# Estimates from a network trained on simulations for materials that may not exist (not simulated directly)

Calculations on the LuPO4(100) [I41/amd]/RbTbS2(0001) [R-3m] heterojunction, lattice match 2 with ML-r2SCAN+rVV10 with HSE06 band edges (remark: 4f levels left out) yield a valence offset (film less substrate) of -6.40 eV.

With ML-r2SCAN+rVV10 with HSE06 band edges, we obtain for the HfO2(001) [Pbca]/BaAgP(10-10) [P63/mmc] heterojunction a valence offset (film less substrate) of -4.76 eV.

Calculations on the AgScO2(0001) [R-3m]/Nd2O3(0001) [P-3m1] heterojunction with ML-r2SCAN+rVV10 with HSE06 band edges (remark: 4f levels left out) yield a valence offset (film less substrate) of 1.89 eV.

Calculations on the TeO3(01-12) [R-3c]/MoS2(0001) [P63/mmc] heterojunction, lattice match 2 with ML-r2SCAN+rVV10 with HSE06 band edges yield a valence offset (film less substrate) of -2.85 eV.

With ML-r2SCAN+rVV10 with HSE06 band edges, we obtain for Immm LiC(101) on Pc Ag2ZnSiS4(010) a valence offset (film less substrate) of -1.28 eV.

Calculations on the LaInO3(110) [Pnma]/RbLaSe2(10-14) [R-3m] heterojunction with ML-r2SCAN+rVV10 with HSE06 band edges yield a valence offset (film less substrate) of -1.63 eV.

Calculations on the BaTiO3(110) [P4mm]/ZrO2(11-1) [P21/c] heterojunction with ML-r2SCAN+rVV10 with HSE06 band edges yield a valence offset (film less substrate) of -0.07 eV.

Calculations on the Bi2Te2Se(0001) [R-3m]/SnO2(100) [P42/mnm] heterojunction with ML-r2SCAN+rVV10 with HSE06 band edges yield a valence offset (film less substrate) of 3.15 eV.

With ML-r2SCAN+rVV10 with HSE06 band edges, we obtain for I-4 Cu2ZnSnSe4(100) on Fd-3m Si(110), fit 3 a valence offset (film less substrate) of -0.06 eV.

With ML-r2SCAN+rVV10 with HSE06 band edges, we obtain for the Ba2ZrO4(001) [I4/mmm]/InGaP2(100) [P-4m2] [zincblende (110)] heterojunction a valence offset (film less substrate) of -1.81 eV.

With ML-r2SCAN+rVV10 with HSE06 band edges, we obtain for the RbLaO2(0001) [R-3m]/Cu2ZnSnS4(001) [I-4] heterojunction a valence offset (film less substrate) of 0.17 eV.

Calculations on the InSb(111)A [F-43m]/RbErS2(10-11) [R-3m] heterojunction with ML-r2SCAN+rVV10 with HSE06 band edges (remark: 4f levels left out) yield a valence offset (film less substrate) of 2.20 eV.

Calculations on P42/mnm GeO2(110) on Fm-3m PbS(100) with ML-r2SCAN+rVV10 with HSE06 band edges yield a valence offset (film less substrate) of -3.70 eV.

Calculations on R-3m KTbS2(0001) on Fd-3m Ge(110) with ML-r2SCAN+rVV10 with HSE06 band edges (remark: 4f levels left out) yield a valence offset (film less substrate) of -0.43 eV.

Calculations on the Ba2MgWO6(100) [Fm-3m]/Te(10-10) [P3121] heterojunction with ML-r2SCAN+rVV10 with HSE06 band edges yield a valence offset (film less substrate) of -2.33 eV.

Calculations on the SrO(100) [Fm-3m]/Ca2Nb2O7(110) [Fd-3m] heterojunction with ML-r2SCAN+rVV10 with HSE06 band edges yield a valence offset (film less substrate) of -0.23 eV.